AgBiTe2 in R3m, Te on Ag's site
functional: ML-HSE06
remark: further charges may be stable
transition level above valence band (+1/0): 0.67 eV

Na2PtIn in P63/mmc, #194
functional: ML-PBEsol
phonon-limited resistivity at 300 K: 16.6 μΩ cm

amorphous W46Al15B22Zr17
functional: ML-r2SCAN
remark: a learned potential made the glass
density: 11.74 g/cm³

MoOsGe in F-43m, #216
functional: ML-HSE06
predicted band gap: 0.11 eV

Te(10-10)/rhombohedral InSe(0001) junction
functional: ML-r²SCAN+rVV10 with HSE06 band edges
valence offset (film less substrate): 0.98 eV

BaYCuO3 in Cmcm, #63, H_i
functional: ML-r²SCAN+rVV10 with HSE06 band edges
remark: further charges may be stable
transition level above valence band (+1/0): 2.08 eV

Zn3Pt/a-HfO2
functional: ML-r2SCAN
remark: a learned potential made the glass
unrelaxed work of separation: 1.22 J/m²

amorphous Te25As15Se60
functional: ML-r²SCAN with HSE06's shift
remark: a learned potential made the glass; this method failed a lab check
predicted Tauc gap: 1.06 eV